Q: What does ML-r2SCAN with HSE06 band edges give for interstitial H in LiNbO3 [R3c, No. 161] (in the growth that favours it most) (remark: further charges may be stable)?
A: The defect formation energy ΔH_D,q (q = -1, E_F = E_V) is 6.24 eV.

Q: What does ML-r2SCAN with HSE06 band edges give for F on Se's site in Cu2HgSiSe3S [Cm] (in the growth that favours it most) (remark: further charges may be stable)?
A: The defect formation energy ΔH_D,q (q = -1, E_F = E_V) is 2.71 eV.

Q: What does ML-r2SCAN+rVV10 with HSE06 band edges give for Al incorporated on the Be sublattice in Cd4BeO5 [I-4, No. 82] (in the growth that favours it most) (remark: further charges may be stable)?
A: The defect formation energy ΔH_D,q (q = -1, E_F = E_V) is 3.36 eV.

Task: estimate the ML-r2SCAN with HSE06 band edges result for Mg incorporated on the Ga sublattice in Ga2AsP [R3m, No. 160] (in the growth that favours it most) (remark: further charges may be stable).
Answer: defect formation energy ΔH_D,q (q = -1, E_F = E_V) 1.13 eV

Q: What does ML-r2SCAN+rVV10 with HSE06 band edges give for Cs on Ba's site in BaTeS3 [Pnma] (in the growth that favours it most) (remark: further charges may be stable)?
A: The defect formation energy ΔH_D,q (q = -1, E_F = E_V) is 1.46 eV.

Task: estimate the ML-r2SCAN with HSE06 band edges result for Co incorporated on the Li sublattice in Li2CN2 [I4/mmm, No. 139] (in the growth that favours it most) (remark: further charges may be stable).
Answer: defect formation energy ΔH_D,q (q = -1, E_F = E_V) 6.73 eV

Q: What does ML-r2SCAN+rVV10 with HSE06 band edges give for H incorporated on the S sublattice in BaS3 [P-421m, No. 113] (in the growth that favours it most) (remark: further charges may be stable)?
A: The defect formation energy ΔH_D,q (q = -1, E_F = E_V) is 2.80 eV.

Task: estimate the ML-r2SCAN with HSE06 band edges result for Be vacancy in ZnBeO2 [Cm] (in the growth that favours it most) (remark: further charges may be stable).
Answer: defect formation energy ΔH_D,q (q = -1, E_F = E_V) 5.16 eV

Task: estimate the ML-r2SCAN with HSE06 band edges result for interstitial H in ZnGa2SiAs4 [I-42m, No. 121] (in the growth that favours it most) (remark: further charges may be stable).
Answer: defect formation energy ΔH_D,q (q = -1, E_F = E_V) 2.91 eV

Task: estimate the ML-r2SCAN+rVV10 with HSE06 band edges result for N incorporated on the S sublattice in P-Cu2MoS4 (in the growth that favours it most) (remark: further charges may be stable).
Answer: defect formation energy ΔH_D,q (q = -1, E_F = E_V) 3.79 eV

Q: What does ML-r2SCAN with HSE06 band edges give for Fe incorporated on the Ca sublattice in CaZnTe2 [P-4m2, No. 115] (in the growth that favours it most) (remark: further charges may be stable)?
A: The defect formation energy ΔH_D,q (q = -1, E_F = E_V) is 2.19 eV.

Q: What does ML-r2SCAN+rVV10 with HSE06 band edges give for interstitial H in BaIn2Se4 [Fddd, No. 70] (in the growth that favours it most) (remark: further charges may be stable)?
A: The defect formation energy ΔH_D,q (q = -1, E_F = E_V) is 3.55 eV.

Q: What does ML-r2SCAN with HSE06 band edges give for interstitial H in In4AsP3 [P-43m] (in the growth that favours it most) (remark: further charges may be stable)?
A: The defect formation energy ΔH_D,q (q = -1, E_F = E_V) is 3.21 eV.

Q: What does ML-r2SCAN+rVV10 with HSE06 band edges give for a Cd vacancy in MgCdSe2 [Cm, No. 8] (in the growth that favours it most) (remark: further charges may be stable)?
A: The defect formation energy ΔH_D,q (q = -1, E_F = E_V) is 3.15 eV.

Task: estimate the ML-r2SCAN with HSE06 band edges result for C incorporated on the P sublattice in In2AsP [P-4m2, No. 115] (in the growth that favours it most) (remark: further charges may be stable).
Answer: defect formation energy ΔH_D,q (q = -1, E_F = E_V) 3.06 eV

Q: What does ML-r2SCAN with HSE06 band edges give for a Bi vacancy in Ca2Bi2O5 [P21/c, No. 14] (in the growth that favours it most) (remark: further charges may be stable)?
A: The defect formation energy ΔH_D,q (q = -1, E_F = E_V) is 4.26 eV.

Q: What does ML-r2SCAN with HSE06 band edges give for O incorporated on the P sublattice in MnP4 [P-1, No. 2] (in the growth that favours it most) (remark: further charges may be stable)?
A: The defect formation energy ΔH_D,q (q = -1, E_F = E_V) is 3.90 eV.

Q: What does ML-r2SCAN with HSE06 band edges give for interstitial H in YSc3O6 [P21/m] (in the growth that favours it most) (remark: further charges may be stable)?
A: The defect formation energy ΔH_D,q (q = -1, E_F = E_V) is 5.45 eV.

Task: estimate the ML-r2SCAN with HSE06 band edges result for a C vacancy in CaAl2C2 [P21/m, No. 11] (in the growth that favours it most) (remark: further charges may be stable).
Answer: defect formation energy ΔH_D,q (q = -1, E_F = E_V) 4.54 eV

Q: What does ML-r2SCAN with HSE06 band edges give for Be incorporated on the B sublattice in Cu2InBSe4 [I-4, No. 82] (in the growth that favours it most) (remark: further charges may be stable)?
A: The defect formation energy ΔH_D,q (q = -1, E_F = E_V) is 0.57 eV.

Q: What does ML-r2SCAN+rVV10 with HSE06 band edges give for Cl incorporated on the S sublattice in Ag3NbS4 [P-43m, No. 215] (in the growth that favours it most) (remark: further charges may be stable)?
A: The defect formation energy ΔH_D,q (q = -1, E_F = E_V) is 3.68 eV.

Q: What does ML-r2SCAN with HSE06 band edges give for Ni incorporated on the Si sublattice in Be2Si2As3Sb [C2, No. 5] (in the growth that favours it most) (remark: further charges may be stable)?
A: The defect formation energy ΔH_D,q (q = -1, E_F = E_V) is 2.44 eV.

Q: What does ML-r2SCAN+rVV10 with HSE06 band edges give for a S vacancy in GdY7AgGe2S17 [P1, No. 1] (in the growth that favours it most) (remark: further charges may be stable)?
A: The defect formation energy ΔH_D,q (q = -1, E_F = E_V) is 2.95 eV.

Task: estimate the ML-r2SCAN with HSE06 band edges result for the Ta self-interstitial in AlTaO4 [C2/m, No. 12] (in the growth that favours it most) (remark: further charges may be stable).
Answer: defect formation energy ΔH_D,q (q = -1, E_F = E_V) 9.76 eV

Task: estimate the ML-r2SCAN+rVV10 with HSE06 band edges result for a Nb-on-In antisite in In3NbTe4 [P-43m, No. 215] (in the growth that favours it most) (remark: further charges may be stable).
Answer: defect formation energy ΔH_D,q (q = -1, E_F = E_V) 3.31 eV

Q: What does ML-r2SCAN with HSE06 band edges give for Si incorporated on the P sublattice in ZnSnP14 [Pnma, No. 62] (in the growth that favours it most) (remark: further charges may be stable)?
A: The defect formation energy ΔH_D,q (q = -1, E_F = E_V) is 2.05 eV.

Task: estimate the ML-r2SCAN with HSE06 band edges result for Ge vacancy in Ca3GeO5 [P4/ncc] (in the growth that favours it most) (remark: further charges may be stable).
Answer: defect formation energy ΔH_D,q (q = -1, E_F = E_V) 6.01 eV

Q: What does ML-r2SCAN with HSE06 band edges give for a Cu vacancy in CuMgO2 [R-3m, No. 166] (in the growth that favours it most) (remark: further charges may be stable)?
A: The defect formation energy ΔH_D,q (q = -1, E_F = E_V) is 3.10 eV.

Task: estimate the ML-r2SCAN+rVV10 with HSE06 band edges result for interstitial H in Ag3SbSe2S2 [C2, No. 5] (in the growth that favours it most) (remark: further charges may be stable).
Answer: defect formation energy ΔH_D,q (q = -1, E_F = E_V) 2.24 eV

Q: What does ML-r2SCAN with HSE06 band edges give for a Rb-on-Nb antisite in RbNb3O8 [Cmcm, No. 63] (in the growth that favours it most) (remark: further charges may be stable)?
A: The defect formation energy ΔH_D,q (q = -1, E_F = E_V) is 6.66 eV.

Task: estimate the ML-r2SCAN with HSE06 band edges result for a Mg-on-Ca antisite in CaMg3PbN4 [I41/a, No. 88] (in the growth that favours it most) (remark: further charges may be stable).
Answer: defect formation energy ΔH_D,q (q = -1, E_F = E_V) 3.29 eV